Machine-learning estimates for possibly hypothetical materials:

[ML-r2SCAN+rVV10] silver(001) on lithium oxide (110) (remark: this method failed a lab check): ideal work of separation = 0.82 J/m2
[ML-r2SCAN+rVV10] CuZn(110) on yttrium orthoaluminate (010) (remark: this method failed a lab check): ideal work of separation = 1.86 J/m2
[ML-r2SCAN+rVV10] iron(110) on cobalt disilicide (111) (remark: this method failed a lab check): ideal work of separation = 4.17 J/m2
[ML-r2SCAN+rVV10] CuPd(110) on molybdenum disilicide (001) (remark: this method failed a lab check): ideal work of separation = 3.89 J/m2